Machine-learning estimates, not calculations

V<sub>3</sub>Si(110) with a Pt(110) overlayer; estimated r²SCAN+rVV10; work per unit area to separate the interface into two free surfaces 7.03 J m⁻²
Pa-3 PdAs2(110) on Pnma CaZrO3(010); estimated r²SCAN+rVV10 (remark: this method failed a lab check: work of separation); work per unit area to separate the interface into two free surfaces 0.74 J m⁻²
SnF<sub>3</sub>(100) with a hexagonal NbN(10-10) overlayer; estimated r²SCAN+rVV10 (remark: this method failed a lab check: work of separation); work per unit area to separate the interface into two free surfaces 0.81 J m⁻²
P2/c InNbO4(010) on Pnnm FeAs2(010); estimated r²SCAN+rVV10; work per unit area to separate the interface into two free surfaces 0.75 J m⁻²